| Formula | Functional | Remark | Result |
|---|---|---|---|
| HgCdTe (Hg content 31.25%)/HgMgTe (Hg content 12.5%) interface, pseudomorphic on Cd0.1875Mg0.8125Te(001) | ML-HSE06 with spin–orbit coupling | this method failed a lab check | VBO (Hg0.3125Cd0.6875Te − Hg0.125Mg0.875Te) 0.7 eV |
| Al0.125Ga0.875As0.5625P0.4375/GaAsSb (Sb content 87.5%) interface, pseudomorphic on InP(001) | ML-HSE06 with spin–orbit coupling | this method failed a lab check | VBO (Al0.125Ga0.875As0.5625P0.4375 − GaAs0.125Sb0.875) -0.7 eV |
| InAlSb (In content 56.25%)/CdTe interface, pseudomorphic on CdTe(001) | ML-HSE06 with spin–orbit coupling | this method failed a lab check | VBO (In0.5625Al0.4375Sb − CdTe) 0.6 eV |
| AlAs/In0.5Al0.375Ga0.125As interface, pseudomorphic on InP(110) | ML-HSE06 with spin–orbit coupling | this method failed a lab check | VBO (AlAs − In0.5Al0.375Ga0.125As) -0.2 eV |
| GaAsP (P content 81.25%)/AlGaAs (Al content 31.25%) interface, pseudomorphic on GaAs(001) | ML-HSE06 with spin–orbit coupling | this method failed a lab check | VBO (GaAs0.1875P0.8125 − Al0.3125Ga0.6875As) 0.0 eV |
| InAlAs (In content 68.75%)/In0.1875Al0.8125As0.875Sb0.125 interface, pseudomorphic on In0.81Al0.19As(001) | ML-HSE06 with spin–orbit coupling | this method failed a lab check | VBO (In0.6875Al0.3125As − In0.1875Al0.8125As0.875Sb0.125) 0.0 eV |
| In0.1875Al0.8125P/In0.5625Ga0.4375As on GaAs0.625Sb0.375(110) | ML-HSE06 with spin–orbit coupling | this method failed a lab check | VBO (In0.1875Al0.8125P − In0.5625Ga0.4375As) -0.8 eV |
| In0.0625Al0.6875Ga0.25As0.75Sb0.25/AlAs0.0625Sb0.9375 on In0.875Al0.125As(001) | ML-HSE06 with spin–orbit coupling | this method failed a lab check | VBO (In0.0625Al0.6875Ga0.25As0.75Sb0.25 − AlAs0.0625Sb0.9375) -0.2 eV |
| InAsSb (Sb content 25%)/Hg0.5625Cd0.4375S0.4375Se0.5625 interface, pseudomorphic on InAs0.25P0.75(001) | ML-HSE06 with spin–orbit coupling | this method failed a lab check | VBO (InAs0.75Sb0.25 − Hg0.5625Cd0.4375S0.4375Se0.5625) 0.9 eV |
| InAlN (In content 31.25%)/MgZnO (Mg content 37.5%) interface, pseudomorphic on GaN(0001) | ML-HSE06 with spin–orbit coupling | this method failed a lab check | VBO (In0.3125Al0.6875N − Mg0.375Zn0.625O) 0.2 eV |
| ZnSe/ZnMgS (Zn content 18.75%) interface, pseudomorphic on ZnSe(001) | ML-HSE06 with spin–orbit coupling | this method failed a lab check | VBO (ZnSe − Zn0.1875Mg0.8125S) 1.4 eV |
| Si0.625Ge0.25Sn0.125/SiGe (Ge content 62.5%) interface, pseudomorphic on Si0.75Ge0.25(001) | ML-HSE06 with spin–orbit coupling | this method failed a lab check | VBO (Si0.625Ge0.25Sn0.125 − Si0.375Ge0.625) 0.0 eV |
| ZnCdSe (Zn content 50%)/InAlAs (In content 12.5%) interface, pseudomorphic on In0.5Al0.5As(001) | ML-HSE06 with spin–orbit coupling | this method failed a lab check | VBO (Zn0.5Cd0.5Se − In0.125Al0.875As) -0.6 eV |
| GaSb/InAsP (P content 50%) interface, pseudomorphic on InP(110) | ML-HSE06 with spin–orbit coupling | this method failed a lab check | VBO (GaSb − InAs0.5P0.5) 1.0 eV |
| GaAsSb (Sb content 62.5%)/Hg0.4375Zn0.25Cd0.3125S0.3125Se0.6875 interface, pseudomorphic on In0.625Al0.375As(001) | ML-HSE06 with spin–orbit coupling | this method failed a lab check | VBO (GaAs0.375Sb0.625 − Hg0.4375Zn0.25Cd0.3125S0.3125Se0.6875) 1.0 eV |
| InAlAs (In content 81.25%)/In0.25Al0.75As0.25Sb0.75 interface, pseudomorphic on InSb(001) | ML-HSE06 with spin–orbit coupling | this method failed a lab check | VBO (In0.8125Al0.1875As − In0.25Al0.75As0.25Sb0.75) -0.1 eV |
| InAsP (P content 93.75%)/InGaP (In content 75%) interface, pseudomorphic on In0.25Ga0.75As(001) | ML-HSE06 with spin–orbit coupling | this method failed a lab check | VBO (InAs0.0625P0.9375 − In0.75Ga0.25P) 0.1 eV |
| CdTe/Zn0.0625Cd0.8125Mg0.125Te interface, pseudomorphic on CdSe0.0625Te0.9375(110) | ML-HSE06 with spin–orbit coupling | this method failed a lab check | VBO (CdTe − Zn0.0625Cd0.8125Mg0.125Te) 0.1 eV |
| Al0.5625Ga0.4375N/ZnO on Al0.1875Ga0.8125N(10−10) | ML-HSE06 with spin–orbit coupling | this method failed a lab check | VBO (Al0.5625Ga0.4375N − ZnO) -0.5 eV |
| InGaAs (In content 93.75%)/MgSe interface, pseudomorphic on InP(001) | ML-HSE06 with spin–orbit coupling | this method failed a lab check | VBO (In0.9375Ga0.0625As − MgSe) 1.9 eV |
| Si/SiGe (Ge content 84.375%) interface, pseudomorphic on Si(110) | ML-HSE06 with spin–orbit coupling | this method failed a lab check | VBO (Si − Si0.15625Ge0.84375) -0.9 eV |
| AlAs0.25P0.75/In0.25Ga0.75As on GaAs(001) | ML-HSE06 with spin–orbit coupling | this method failed a lab check | VBO (AlAs0.25P0.75 − In0.25Ga0.75As) -0.9 eV |
| Al0.4375Ga0.5625N/In0.0625Al0.9375N on GaN(0001) | ML-HSE06 with spin–orbit coupling | this method failed a lab check | VBO (Al0.4375Ga0.5625N − In0.0625Al0.9375N) 0.2 eV |
| ZnMgSe (Zn content 75%)/AlGaAs (Al content 31.25%) interface, pseudomorphic on In0.25Al0.75P(001) | ML-HSE06 with spin–orbit coupling | this method failed a lab check | VBO (Zn0.75Mg0.25Se − Al0.3125Ga0.6875As) -1.0 eV |